# ML estimates for materials that may not exist

Crystal  Functional  Free energy of segregation to grain boundaries [eV]
W with I in solid solution (400 K)  ML-r2SCAN  -2.37
Pd with C in solid solution (800 K)  ML-r2SCAN  -0.22